Q: What does ML-DFT-r2SCAN give for CdGaAsTe (Pmn2_1, orthorhombic)?
A: The electronic contribution to the dielectric constant from r2SCAN is 10.3.